Approximate values from a learned model for materials that may not exist (not first-principles results):

A neutral vacancy on the scandium sublattice (V_Sc) in ScMnGe2 (P2_1/m) (μ_Sc at the Sc-rich limit) was studied in ML-r2SCAN meta-GGA, where its defect formation energy equals 2.8 eV. A neutral vacancy on the magnesium sublattice (V_Mg) in BaMgS2O8 (R-3) (μ_Mg at the Mg-rich limit) was studied in ML-r2SCAN meta-GGA, where its defect formation energy equals 11.1 eV. Within ML-r2SCAN meta-GGA, a neutral vacancy on the silver sublattice (V_Ag) in Ag2Cu (I4/mmm) (μ_Ag at the Ag-rich limit) is found to have a defect formation energy of 0.8 eV. A neutral vacancy on the tellurium sublattice (V_Te) in Cd2SiTe4 (I-4) (μ_Te at the Te-rich limit) was studied in ML-r2SCAN meta-GGA, where its defect formation energy equals 2.1 eV. Within ML-r2SCAN meta-GGA, a neutral vacancy on the nitrogen sublattice (V_N) in BeZnSi2N4 (I-4) (μ_N at the N-rich limit) is found to have a defect formation energy of 5.3 eV. A neutral vacancy on the iridium sublattice (V_Ir) in IrCa2Sr3 (C2/c) (μ_Ir at the Ir-rich limit) was studied in ML-r2SCAN meta-GGA, where its defect formation energy equals 1.0 eV. Within ML-r2SCAN meta-GGA, a neutral vacancy on the zirconium sublattice (V_Zr) in zirconium sulfocarbide (Zr2CS) (P6_3/mmc) (μ_Zr at the Zr-rich limit) is found to have a defect formation energy of 4.4 eV. A neutral vacancy on the oxygen sublattice (V_O) in Al2Mn2B16CO (P31m) (μ_O at the O-rich limit) was studied in ML-r2SCAN meta-GGA, where its defect formation energy equals 4.9 eV. Within ML-r2SCAN meta-GGA, a neutral U vacancy in U6AlSi (P-6m2) (U-rich) is found to have a defect formation energy of 1.5 eV. A neutral vacancy on the carbon sublattice (V_C) in Y4TaC5 (Amm2) (μ_C at the C-rich limit) was studied in ML-r2SCAN meta-GGA, where its defect formation energy equals 0.8 eV. A neutral vacancy on the yttrium sublattice (V_Y) in NbY (Cmcm) (μ_Y at the Y-rich limit) was studied in ML-r2SCAN meta-GGA, where its defect formation energy equals 2.6 eV. A neutral vacancy on the rubidium sublattice (V_Rb) in RbSH·H2O (Cmc2_1) (μ_Rb at the Rb-rich limit) was studied in ML-r2SCAN meta-GGA, where its defect formation energy equals 4.1 eV.